At the ML-r2SCAN+rVV10 with HSE06 band edges level, PtTe2 monolayer in contact with TiSe2 (remark: this method failed a lab check) shows an electron barrier of 1.0 eV.
At the ML-r2SCAN+rVV10 with HSE06 band edges level, MoS2 monolayer in contact with Zn(10-10) (remark: this method failed a lab check) shows an electron barrier of 0.5 eV.
According to ML-r2SCAN+rVV10 with HSE06 band edges, WSSe monolayer (S side down) in contact with CoSi2(111) (remark: this method failed a lab check) has an electron barrier of 1.1 eV.
According to ML-r2SCAN+rVV10 with HSE06 band edges, SnO monolayer in contact with Ti(0001) (remark: this method failed a lab check) has an electron barrier of 1.6 eV.
According to ML-r2SCAN+rVV10 with HSE06 band edges, WSSe monolayer (Se side down) in contact with NbSe2 (remark: this method failed a lab check) has an electron barrier of 2.0 eV.
According to ML-r2SCAN+rVV10 with HSE06 band edges, ZrS2 monolayer in contact with Tl(10-10) (remark: this method failed a lab check) has an electron barrier of 0.3 eV.
At the ML-r2SCAN+rVV10 with HSE06 band edges level, Bi2Te3 monolayer in contact with Fe(110) (remark: this method failed a lab check) shows an electron barrier of -0.7 eV.
According to ML-r2SCAN+rVV10 with HSE06 band edges, monolayer MoSe2 on Hf(0001) (remark: this method failed a lab check) has an electron barrier of 0.8 eV.
According to ML-r2SCAN+rVV10 with HSE06 band edges, PtTe2 monolayer in contact with In(001) (remark: this method failed a lab check) has an electron barrier of 0.7 eV.
At the ML-r2SCAN+rVV10 with HSE06 band edges level, MoSi2N4 monolayer in contact with NbC(100) (remark: this method failed a lab check) shows an electron barrier of 0.0 eV.
According to ML-r2SCAN+rVV10 with HSE06 band edges, PbI2 monolayer in contact with Sn(101) (remark: this method failed a lab check) has an electron barrier of -0.1 eV.
According to ML-r2SCAN+rVV10 with HSE06 band edges, MoSe2 monolayer in contact with MoSi2(110) (remark: this method failed a lab check) has an electron barrier of 0.6 eV.
According to ML-r2SCAN+rVV10 with HSE06 band edges, BiOCl monolayer in contact with Cd(10-10) (remark: this method failed a lab check) has an electron barrier of -0.3 eV.
According to ML-r2SCAN+rVV10 with HSE06 band edges, arsenene monolayer in contact with Ni(111) (remark: this method failed a lab check) has an electron barrier of 0.9 eV.
At the ML-r2SCAN+rVV10 with HSE06 band edges level, monolayer GaSe on Pd(111) (remark: this method failed a lab check) shows an electron barrier of 1.2 eV.
At the ML-r2SCAN+rVV10 with HSE06 band edges level, ZrSe2 monolayer in contact with TiC(100) (remark: this method failed a lab check) shows an electron barrier of 0.3 eV.